Compound, Symmetry, Method, CB spin-splitting coefficient α [eV Å]
Rb₃NbSe₄, Pnma, ML-r2SCAN + SOC, 0.0000
Er₂CI₂, P3̄m1, ML-r2SCAN + SOC, 0.0000
Cs₂TiAs₄O₁₃, P1̄, ML-r2SCAN + SOC, 0.0000
BaSe₃ (barium triselenide), P2₁2₁2, ML-r2SCAN + SOC, 0.1337
Ba₅GeBi₂, Pnma, ML-r2SCAN + SOC, 0.0000
Cs₂LiGaP₂, Ibam, ML-r2SCAN + SOC, 0.0000
SrAl₂Te₄, Cccm, ML-r2SCAN + SOC, 0.0000
Y₂Mn₄BiSb₂H₉, C2/m, ML-r2SCAN + SOC, 0.0000
C₁₂H₇F₄Br₂PO, P1̄, ML-r2SCAN + SOC, 0.0000
C30H24Br6N4O8Zn2, P-1, ML-r2SCAN + SOC, 0.0000
Bi₃AgS₅, Cmc2₁, ML-r2SCAN + SOC, 1.0211
Cs₂PuZnCoF₁₂, R3̄, ML-r2SCAN + SOC, 0.0000
InBr₇, P1̄, ML-r2SCAN + SOC, 0.0000
SrGdO₃, P2₁, ML-r2SCAN + SOC, 0.0861
Ba₃Si₂O₈, Pnnm, ML-r2SCAN + SOC, 0.0000
K₂Pd(CO₂)₄Br₂, P2₁/c, ML-r2SCAN + SOC, 0.0000
Ba₂Zn₂Sb₂O₉, Imma, ML-r2SCAN + SOC, 0.0000
Li2Sn3Br8, C2/m, ML-r2SCAN + SOC, 0.0000
C₆H₁₆N₄O₆, I4̄2m, ML-r2SCAN + SOC, 0.0002
BaAg₂SiSe₂O₂, C2, ML-r2SCAN + SOC, 0.0710
As₂MgNiO₆, P2₁/c, ML-r2SCAN + SOC, 0.0000
MnSnF₄, P2₁/m, ML-r2SCAN + SOC, 0.0000
Mg₄Ta₂WO₁₂, Cmcm, ML-r2SCAN + SOC, 0.0000
C₅H₆ClN₃O₂, P1̄, ML-r2SCAN + SOC, 0.0000